| Crystal | Space group | System | Functional | Remark | Result |
|---|---|---|---|---|---|
| TiCsP2S8 | #9 | - | ML-r²SCAN+rVV10 | - | G-modulus 8.0 GPa |
| La3Ni5 intermetallic | #63 | - | ML-r2SCAN | - | room-temperature resistivity 117 micro-ohm cm |
| Ge5C6 | #12 | - | ML-r2SCAN | - | bulk modulus B0 136 GPa |
| hafnium gallium germanide (Hf5GaGe3) | #193 | (30-34) facet | ML-r2SCAN | - | E_surf 1.85 J/m² |
| monolayer MoSSe (S side down)/NiTe2 | - | - | ML-r²SCAN+rVV10 with HSE06 band edges | this method failed a lab check | electron injection barrier 0.40 eV |
| Pt (111) bonded to diamond-type C (001) | - | - | ML-r²SCAN+rVV10 with HSE06 band edges | - | electron injection barrier 4.47 eV |
| KNaMg2Sb2 | P4mm | - | ML-r²SCAN+rVV10 | - | effective mass (holes) 0.60 m0 |
| Ga2Ag2SeS3 | #5 | - | ML-r2SCAN | - | r2SCAN electronic dielectric constant 6.60 |